Surrogate-model predictions

Task: estimate the ML-predicted r2SCAN+rVV10 result for P4/nmm Ta2Se(001) on Pm-3n Mo3Ge(100).
Answer: work of separation (WoS) 1.9 J/m^2

Q: What does ML-predicted r2SCAN+rVV10 give for tetragonal MoO2(100)/cubic NdZn(100)?
A: The work of separation (WoS) is 2.7 J/m^2.

Task: estimate the ML-predicted r2SCAN+rVV10 result for Pnma Co2Si(100) on Pm-3m BaMoO3(100).
Answer: work of separation (WoS) 3.1 J/m^2

Task: estimate the ML-predicted r2SCAN+rVV10 result for cubic TmTl(111)/hexagonal ThIr5(11-21).
Answer: work of separation (WoS) 3.6 J/m^2

Q: What does ML-predicted r2SCAN+rVV10 give for cubic Au(100)/cubic Cu3NbS4(100) (remark: this method failed a lab check: work of separation)?
A: The work of separation (WoS) is 1.2 J/m^2.

Q: What does ML-predicted r2SCAN+rVV10 give for cubic Fe3Al(100)/cubic Fe(100)?
A: The work of separation (WoS) is 6.5 J/m^2.

Q: What does ML-predicted r2SCAN+rVV10 give for Pm-3m ZrIr3(110) on I4/mmm OsAl2(101) (remark: this method failed a lab check: work of separation)?
A: The work of separation (WoS) is 4.9 J/m^2.

Q: What does ML-predicted r2SCAN+rVV10 give for rhombohedral MgAl2Se4(0001)/orthorhombic Ca2GeO4(100)?
A: The work of separation (WoS) is 0.3 J/m^2.

Q: What does ML-predicted r2SCAN+rVV10 give for TiSi-terminated Ti5Si3(0001) with a Re(0001) overlayer (remark: this method has passed no lab check, and failed one on pairs that react)?
A: The interfacial cleavage energy is 4.9 J/m^2.

Task: estimate the ML-predicted r2SCAN+rVV10 result for Im-3m Ta(100) on I4/mmm Ba2SnO4(001) (remark: this method failed a lab check: work of separation).
Answer: work of separation (WoS) 1.2 J/m^2

Task: estimate the ML-predicted r2SCAN+rVV10 result for orthorhombic ZrGe2(010)/orthorhombic Bi2Al4O9(010) (remark: this method failed a lab check: work of separation).
Answer: work of separation (WoS) 1.5 J/m^2

Q: What does ML-predicted r2SCAN+rVV10 give for I41/amd LuVO4(100) on I41/a HfGeO4(112)?
A: The work of separation (WoS) is 1.7 J/m^2.

Task: estimate the ML-predicted r2SCAN+rVV10 result for cubic KBr(100)/cubic Na2S(110).
Answer: work of separation (WoS) 0.3 J/m^2

Task: estimate the ML-predicted r2SCAN+rVV10 result for cubic ScAs(100)/tetragonal CuGaS2(110) (remark: this method failed a lab check: work of separation).
Answer: work of separation (WoS) 1 J/m^2

Task: estimate the ML-predicted r2SCAN+rVV10 result for hexagonal WC(10-11)/orthorhombic NaAlF4(010) (remark: this method failed a lab check: work of separation).
Answer: work of separation (WoS) 0.5 J/m^2

Task: estimate the ML-predicted r2SCAN+rVV10 result for 4H-structured SiC(10−10) with a NiAl(110) overlayer (remark: this method failed its lab check).
Answer: interfacial cleavage energy 2.6 J/m^2

Task: estimate the ML-predicted r2SCAN+rVV10 result for tetragonal V8N(110)/orthorhombic FeAl3Si2(001).
Answer: work of separation (WoS) 4.4 J/m^2

Q: What does ML-predicted r2SCAN+rVV10 give for Pnma ZrPtGe(100) on I4/mcm Cr5B3(101)?
A: The work of separation (WoS) is 4.4 J/m^2.

Task: estimate the ML-predicted r2SCAN+rVV10 result for LaInO3(010) with a CuZn(110) overlayer (remark: this method failed a lab check: a work of adhesion's change between two substrates).
Answer: interfacial cleavage energy 2 J/m^2

Task: estimate the ML-predicted r2SCAN+rVV10 result for YF3(001) with a CoAl(110) overlayer (remark: this method failed a lab check: a work of adhesion's change between two substrates).
Answer: interfacial cleavage energy 0.7 J/m^2

Q: What does ML-predicted r2SCAN+rVV10 give for cubic VN(100)/monoclinic Ag2SiS3(001) (remark: this method failed a lab check: work of separation)?
A: The work of separation (WoS) is 0.6 J/m^2.

Q: What does ML-predicted r2SCAN+rVV10 give for cubic KF(100)/orthorhombic AlGaN2(100) [wurtzite (11-20)]?
A: The work of separation (WoS) is 1.2 J/m^2.

Task: estimate the ML-predicted r2SCAN+rVV10 result for Fm-3m NdSe(100) on P-31m Ta2N(11-2-1).
Answer: work of separation (WoS) 1.9 J/m^2

Task: estimate the ML-predicted r2SCAN+rVV10 result for Ta2Si(112) with a Pd(001) overlayer (remark: this method has passed no lab check, and failed one on pairs that react).
Answer: interfacial cleavage energy 4.5 J/m^2